These calculated values have been blurred a little, so none is exact.

For reference, the approximate PBE0 pairing energy ((In_Hf-La_Hf)× from In_Hf× + La_Hf×, positive if bound) for the indium–lanthanum complex (In_Hf–La_Hf) in monoclinic hafnium oxide (remark: the host may rearrange around In_Hf–La_Hf(0)) is about 1.33 eV.
Estimated conduction-band offset (AlAs0.9375P0.0625 minus Ge) for the interface of Ge with AlAs0.9375P0.0625, pseudomorphic on Ge(110) (remark: this method failed a lab check: barrier for electrons) (approximate HSE06+SOC): 0.07 eV.
Density functional theory with approximate DFT-r2SCAN puts the migration barrier in all three dimensions for Pd migration by the interstitial mechanism in LaAlO3 (R-3c, rhombohedral, charge +2) at 3.33 eV.
In this work, the bulk-to-site segregation energy for sample 1 of the junction between amorphous Ti0.50Si0.50 and the underlying Si with one Se atom in an interstice of the film (site 2, coordination shell of 2 Ti and 6 Si) at the approximate r²SCAN (VASP, relaxed, force limit: 0.01) level is -1.9 eV.
Question: For Au_i diffusion in indium phosphide (F-43m, zinc-blende, 1+ charge state), what is the migration barrier in all three dimensions in approximate DFT-HSE06? Answer: 0.09 eV.
With the approximate r²SCAN with hybrid band edges functional, the valence-edge offset (hole barrier) for an a-B0.8Sc0.2O1.5/4H-SiC stack (remark: a learned potential made the glass) works out to about 2.45 eV.
Within approximate DFT-r2SCAN, the segregation energy E_seg from the In0.25Ga0.75As interior for O_As at the In0.25Ga0.75As/GaAs(001) interface (0.78×10¹⁴ cm⁻²) comes to about 0.05 eV.
We report the approximate r²SCAN+rVV10 with HSE06 band edges valence-band offset (HfO2 minus InS) for P42/nmc HfO2(101) on Pnnm InS(101) as -2.99 eV.
This section concerns vacancy-assisted diffusion of substitutional aluminum on indium sites in indium phosphide (F-43m, zinc-blende, 3- charge state), whose energy of the highest-lying transition state in which the impurity atom moves in approximate DFT-HSE06 is about 2.43 eV.
If you need the electron injection barrier for BaZrO3 (110) covered by NbAs2 (001) (remark: this method failed a lab check: a barrier's change between two metals on one substrate), approximate r²SCAN+rVV10 with HSE06 band edges gives about 0.57 eV.
For a vacancy of Zn next to interstitial H in zinc-blende ZnS (F-43m), we find the approximate DFT-HSE06 pairing energy ((Va_Zn-H_i)′ from Va_Zn′′ + H_i•, positive if bound) to be 2.4 eV.
Approximate r²SCAN+rVV10 with HSE06 band edges | Sb2S3 (100) on top of RbAu (100) | conduction-band offset (Sb2S3 minus RbAu) | about 0.68 eV
Note that the approximate DFT-r2SCAN migration barrier in all three dimensions for S_i diffusion in boron nitride (F-43m, zinc-blende, neutral charge state) is about 4.9 eV.
With approximate HSE06+SOC, the electron SBH shift for Ga for Ge in plane 5 (site 3, with 1 Ge and 3 Si as neighbours) at a contact of amorphous Ti0.33(Si,Ge)0.67 on Si0.5Ge0.5, sample 4 is 1.1 eV.
System: Al on Sc's site next to a vacancy of Sc in cubic Sc2O3 (Ia-3); functional: approximate DFT-HSE06; metastable transition level ε(-1/-2) measured from the VBM: 1.93 eV.
Result for carbon occupying the germanium site at the interface of GaAs grown on (001)-oriented germanium (1.55×10¹⁴ cm⁻²), approximate DFT-HSE06 level, change in the band offsets of GaAs relative to Ge: 0.05 eV.
